Neural-network predictions for real and hypothetical materials (not calculations):

YSe(100)/Ba2ZrO4(001) stack / ML-r²SCAN+rVV10 (remark: this method failed a lab check) / work of separation (WoS): 0.79 J/m²
rhombohedral Zr6RhPd (#148), (10-14)-oriented surface / ML-r²SCAN / r²SCAN adsorption energy of CO: -3.52 eV
triclinic W3PoTe12O48 (#2), V_Te migration, ion charge: 2, path: the easiest / ML-HSE06 on a learned potential's paths / migration barrier: 2.70 eV
Ti3Ir in contact with N-terminated diamond(001) / ML-r²SCAN with HSE06 band edges (remark: this method failed a lab check) / ΦBn: 3.47 eV
Nb3Ga2 in contact with 3C-SiC(001) / ML-r²SCAN with HSE06 band edges (remark: this method failed a lab check) / ΦBn: 0.50 eV
tetragonal BaAgTeF (#129), (102)-oriented surface, from the bulk band edges / ML-r²SCAN+rVV10 / ionisation energy: 4.12 eV
a-Si–Sb–Se (14 at.% Si, 11 at.% Sb and 75 at.% Se) / ML-r²SCAN+D3 (remark: a learned potential made the glass) / formation energy: -0.18 eV/atom
orthorhombic Cd15As3P2F15 (#62) / ML-r²SCAN+rVV10 / formation energy from the elements: -1.68 eV/atom
a-Si–Se–S (28 at.% Si, 14 at.% Se and 58 at.% S) / ML-r²SCAN with HSE06's shift (remark: a learned potential made the glass; this method failed a lab check) / predicted Tauc optical gap: 2.95 eV
rhombohedral ZnCr2GeO6 (#146) / ML-r²SCAN+U / valence-band hole effective mass: 5.2 mₑ
orthorhombic zirconium sulfate (Zr(SO4)2) (#62) / ML-HSE / high-frequency dielectric constant: 2.98
triclinic Ca3CdSn4Br16 (#2) / ML-r²SCAN+rVV10 / conduction-band effective mass: 0.93 mₑ
monoclinic Y4MnN5 (#8), zirconium-on-yttrium substitution (Zr_Y) / ML-r²SCAN with HSE06 band edges (remark: further charges may be stable) / acceptor ionization energy (0/1-): 1.52 eV
Ni5(TeO3)4Cl2 (C2/c) / ML-r²SCAN+U+rVV10 / incompressibility: 52 GPa
Cu(111)/PbO(001) / ML-r²SCAN+rVV10 with HSE06 band edges / ΦBn: 0.68 eV
hexagonal Rb3Ti2Br9 (#194), (10-11)-oriented surface, from the bulk band edges / ML-r²SCAN+U+rVV10 / ionisation energy: 5.35 eV
monoclinic In2GeTe6 (#15) / ML-r²SCAN and r²SCAN+rVV10 / static k value: 18.1
wolframite indium niobate, interchange of one In atom and one Nb atom, charge: 0 / ML-r²SCAN / energy required to interchange two atoms on nearby lattice sites: 1.19 eV
tetragonal BeCoAlGeN4 (#82) / ML-r²SCAN, quasi-harmonic to first order / r2SCAN-calculated average linear thermal expansivity at T = 300 K: 4.1 ×10⁻⁶ K⁻¹
PbHf0.25Sn0.75O3/BaTi0.25Ge0.75O3 heterojunction on LaScO3(001) / an ML model of a dielectric-dependent hybrid + spin-orbit coupling (remark: this method failed a lab check) / conduction band step from PbHf0.25Sn0.75O3 to BaTi0.25Ge0.75O3: -1.01 eV
tetragonal TiPt8 (#139) / ML-r²SCAN (remark: without LO-TO splitting) / highest-frequency Γ mode without LO–TO splitting: 213 cm-1
monoclinic molybdenum monosulfide (MoS) (#6) / ML-r²SCAN+rVV10 / formation energy from the elements: -0.67 eV/atom
monoclinic Pb15Zr16TcSe48 (#8) / ML-r²SCAN / incompressibility: 31.7 GPa
tetragonal Mg7Ga (#139) / ML-GGA-PBEsol / incompressibility: 41.3 GPa